Surrogate-model predictions

* 4H-SiC (P63mc), one Sc atom in place of a host C atom and the Au-on-Si substitution on neighbouring sites: ML-estimated HSE06 binding energy (Fermi level at mid-gap) 2.55 eV
* zinc-blende GaAs (F-43m), nearest-neighbor pair of a Cu_i interstitial and O at an As site: ML-HSE06 (remark: shallow levels aren't counted) transition level above valence band (+2/0) 0.43 eV